Surrogate-model predictions

{"formula": "P-6m2 ZrTe(10-11) on Pnma PtGe(101)", "xc": "ML-estimated r²SCAN+rVV10", "work of separation per unit area [J/m^2]": 2.6}
{"formula": "NbSe2(0001) (P6_3/mmc) on RbNdO2(0001) (R-3m)", "xc": "ML-estimated r²SCAN+rVV10", "remark": "this method failed a lab check: work of separation", "work of separation per unit area [J/m^2]": 0.6}
{"formula": "GeTe(110) (Fm-3m) on BaSnO3(110) (Pm-3m)", "xc": "ML-estimated r²SCAN+rVV10", "work of separation per unit area [J/m^2]": 1.3}
{"formula": "Pm-3m TiRe(111) on P-3m1 Ge2Sb2Te5(0001)", "xc": "ML-estimated r²SCAN+rVV10", "remark": "this method failed a lab check: work of separation", "work of separation per unit area [J/m^2]": 2.7}
{"formula": "BaMoO3(100) (Pm-3m) on Cu3Ge(001) (Pmmn)", "xc": "ML-estimated r²SCAN+rVV10", "work of separation per unit area [J/m^2]": 1.7}
{"formula": "ZrSi2(001) (Cmcm) on CoPt(100) (P4/mmm)", "xc": "ML-estimated r²SCAN+rVV10", "work of separation per unit area [J/m^2]": 4}
{"formula": "CuAu(110) (P4/mmm) on Sc5Si3(0001) (P6_3/mcm)", "xc": "ML-estimated r²SCAN+rVV10", "work of separation per unit area [J/m^2]": 3.3}
{"formula": "LaMg(110) (Pm-3m) on Ge2ON2(110) (Cmc2_1)", "xc": "ML-estimated r²SCAN+rVV10", "remark": "this method failed a lab check: work of separation", "work of separation per unit area [J/m^2]": 3.2}